Estimated by a model fitted to DFT

We ran ML-estimated r2SCAN+rVV10 on VH2 (110) grown on BaAgSb (11-20) (remark: this method failed a lab check: work of separation) and found that its work of separation is 1.27 J/m2.
We ran ML-estimated r2SCAN+rVV10 on RuO2 (110) grown on BaTe (100) (remark: this method failed a lab check: work of separation) and found that its work of separation is 1.19 J/m2.
We ran ML-estimated r2SCAN+rVV10 on P-3m1 ZrTe2(0001) on Fm-3m BaTe(100) (remark: this method failed a lab check: work of separation) and found that its work of separation is 0.37 J/m2.
When LiPb (11-20) grown on Mo (111) is calculated with ML-estimated r2SCAN+rVV10, the work of separation is 2.23 J/m2.
We ran ML-estimated r2SCAN+rVV10 on BaNb7O9 (001) grown on MgAl2O4 (100) (remark: this method failed a lab check: work of separation) and found that its work of separation is 1.94 J/m2.
We ran ML-estimated r2SCAN+rVV10 on Ir3Si4 (100) grown on Ti9Se2 (100) and found that its work of separation is 4.52 J/m2.
We ran ML-estimated r2SCAN+rVV10 on the rock salt-structured VC (001)/Ce (111) interface (remark: this method has passed no lab check, and failed one on pairs that react) and found that its work of separation is 2.94 J/m2.
We ran ML-estimated r2SCAN+rVV10 on Zr5Te4 (100) grown on ZnSe (110) (remark: this method failed a lab check: work of separation) and found that its work of separation is 0.75 J/m2.
We ran ML-estimated r2SCAN+rVV10 on the β-NaFeO2-structured LiGaO2 (100)/Ca (001) interface (remark: this method failed a lab check: a work of adhesion's change between two substrates) and found that its work of separation is 2.37 J/m2.
We ran ML-estimated r2SCAN+rVV10 on the ZrO2 (111) (baddeleyite type)/Ca (001) interface (remark: this method failed a lab check: a work of adhesion's change between two substrates) and found that its work of separation is 1.13 J/m2.
When Fm-3m Th(111) on P21/m TaSe3(10-1) is calculated with ML-estimated r2SCAN+rVV10, the work of separation is 2.18 J/m2.
When BaF2 (111) grown on Sn2S3 (101) is calculated with ML-estimated r2SCAN+rVV10, the work of separation is 0.13 J/m2.